ML-HSE06 gives KNaLi2Mg2Si2Se8 (P-4, No. 81) an estimated band gap Eg of 3.56 eV.
ML-r2SCAN+rVV10 gives Ba3ZnGe2 (P21/c) a modulus of rigidity of 12.6 GPa.
ML-r2SCAN gives Mg3Au4Ge4 (I-43m, No. 217) an ωp of 3.88 eV.
ML-HSE06 predicts that Ba2SrSi6O12N2 (P-3) has an electronic contribution to the dielectric constant of 2.87.
ML-r2SCAN+U predicts that K2MnBAsO6 (P21, No. 4) has an incompressibility of 45.0 GPa.
ML-r2SCAN+rVV10 gives a-La0.72P0.19W0.09O1.825 (remark: a learned potential made the glass) a Young's modulus E of 68 GPa.
ML-r2SCAN+U predicts that CsMn2FeO6 (C2/m, No. 12) has a modulus of rigidity of 30.9 GPa.
ML-r2SCAN+rVV10 gives a V(B) (q = 0) center in Sc2SiBSe (R3m, No. 160) (B-rich limit) an E_f of 1.82 eV.
ML-r2SCAN predicts that AgAlTe2 (P-4m2, No. 115) has an estimated band gap Eg of 1.05 eV.
ML-r2SCAN+rVV10 gives Ba4HfS6 (R-3c) an E_form of -2.34 eV per atom.
ML-r2SCAN+rVV10 gives a (102)-oriented Sr3BPS7 surface (Pnma, No. 62) (from the bulk band edges) an ionization potential of 5.41 eV.
ML-r2SCAN+rVV10 gives Pd(001) on Ti-ended Ti3SiC2(0001) (312 MAX structure) (remark: this method failed a lab check) a work of interfacial separation per unit area of 5.77 J/m^2.
ML-r2SCAN gives MgLa2O4 (I-4, No. 82) (temperature: 300) a mean κ_lat at 300 K with no phonon–isotope scattering (r2SCAN phonon BTE) of 2.78 W/mK.
ML-r2SCAN+rVV10 with HSE06 band edges predicts that the copper(110)–monolayer titanium trisulfide interface (remark: this method failed a lab check) has an n-type Schottky barrier height of 0.20 eV.
ML-r2SCAN+rVV10 with HSE06 band edges predicts that a zinc pyrovanadate (110) (C2/m)/iron diphosphide (001) (Pnnm) stack has a barrier height for holes going from the film to the substrate of -2.23 eV.
ML-r2SCAN+rVV10 with HSE06 band edges gives monolayer SnS on Pb(100) (remark: this method failed a lab check) an n-type Schottky barrier height of 0.83 eV.